Calculated results with some random noise added

Q: What does approximate HSE06 give for the La_Hf-La_Hf pair in HfO2 [Pca21] (remark: the host may rearrange around La_Hf–La_Hf(+1))?
A: The transition level below conduction band (+1/0) is 5.4 eV.

Task: estimate the approximate HSE06 result for substitutional C on the S site paired with Ti occupying one Mo site at nearest-neighbour distance in 2H-MoS2 [P63/mmc].
Answer: 0/-1 level below the conduction band minimum 1.07 eV

Task: estimate the approximate HSE06 result for a complex of Cu in place of one Ga atom and Ga replacing an As atom in zinc-blende GaAs [F-43m] (remark: Cu_Ga–Ga_As(+2) can rearrange into a lower defect; Cu_Ga–Ga_As can rearrange into a lower defect).
Answer: charge transition level (+2/0) below the conduction band minimum 0.72 eV

Task: estimate the approximate HSE06 result for the Cl_O-La_Zr complex in monoclinic ZrO2.
Answer: 0/-1 thermodynamic level below the CBM 0.29 eV

Q: What does approximate HSE06 give for one Al atom in place of a host Ga atom as a nearest neighbour of Zn occupying one Ga site in wurtzite GaN?
A: The charge transition level (0/-1) below the conduction band minimum is 2.65 eV.

Q: What does approximate HSE06 give for the C_B-N_B complex in h-BN [P63/mmc] (remark: some electrons of C_B–N_B(-2) may be the host's own)?
A: The ε(-1/-2) measured down from the conduction band edge is 0.67 eV.

Q: What does approximate HSE06 give for an Al_Si substitution paired with Ge substituting for Si in α-quartz SiO2 [P3221]?
A: The E_C − ε(+1/0) is 7.85 eV.